Properties predicted by machine learning

ML-r²SCAN predicts that the Pd host with Hf solute at T = 600 K has a ΔG_seg (bulk → GB) of 0.0 eV.
ML-r²SCAN predicts that Rh in Ru at 550 K has a ΔG_seg (bulk → GB) of -0.2 eV.
ML-r²SCAN gives the Cu host with Be solute at T = 700 K a ΔG_seg (bulk → GB) of -0.4 eV.
ML-r²SCAN gives the Cu host with Te solute at T = 750 K a ΔG_seg (bulk → GB) of -0.9 eV.
ML-r²SCAN gives the W host with Mn solute at T = 850 K a ΔG_seg (bulk → GB) of -0.6 eV.
ML-r²SCAN predicts that the Ag host with In solute at T = 700 K has a ΔG_seg (bulk → GB) of -0.1 eV.
ML-r²SCAN gives the Au host with Pd solute at T = 600 K a ΔG_seg (bulk → GB) of -0.1 eV.
ML-r²SCAN predicts that Sr in Ti at 600 K has a ΔG_seg (bulk → GB) of -0.5 eV.
ML-r²SCAN predicts that the Al host with Zr solute at T = 750 K has a ΔG_seg (bulk → GB) of -0.4 eV.
ML-r²SCAN predicts that the Pt host with In solute at T = 900 K has a ΔG_seg (bulk → GB) of -0.2 eV.
ML-r²SCAN gives the Ag host with Na solute at T = 550 K a ΔG_seg (bulk → GB) of -0.3 eV.
ML-r²SCAN predicts that Ga in Ag at 700 K has a ΔG_seg (bulk → GB) of -0.2 eV.
ML-r²SCAN gives the Ta host with Ru solute at T = 650 K a ΔG_seg (bulk → GB) of -0.4 eV.
ML-r²SCAN gives the Mo impurity in HCP Co at T = 600 K a ΔG_seg (bulk → GB) of -0.3 eV.
ML-r²SCAN gives the Ni host with Bi solute at T = 650 K a ΔG_seg (bulk → GB) of -1.1 eV.
ML-r²SCAN gives the Mo impurity in HCP Co at T = 550 K a ΔG_seg (bulk → GB) of -0.3 eV.
ML-r²SCAN gives the Au host with Pd solute at T = 650 K a ΔG_seg (bulk → GB) of -0.1 eV.
ML-r²SCAN predicts that the Mo host with Y solute at T = 800 K has a ΔG_seg (bulk → GB) of -1.4 eV.
ML-r²SCAN gives the Ti host with Bi solute at T = 650 K a ΔG_seg (bulk → GB) of -0.4 eV.
ML-r²SCAN predicts that the Ni host with Ir solute at T = 450 K has a ΔG_seg (bulk → GB) of -0.2 eV.
ML-r²SCAN gives the Cu host with Rh solute at T = 800 K a ΔG_seg (bulk → GB) of -0.1 eV.
ML-r²SCAN predicts that Ba in Cu at 750 K has a ΔG_seg (bulk → GB) of -2.3 eV.
ML-r²SCAN gives the Ti host with K solute at T = 650 K a ΔG_seg (bulk → GB) of -0.5 eV.
ML-r²SCAN gives the Cu host with Sc solute at T = 650 K a ΔG_seg (bulk → GB) of -0.8 eV.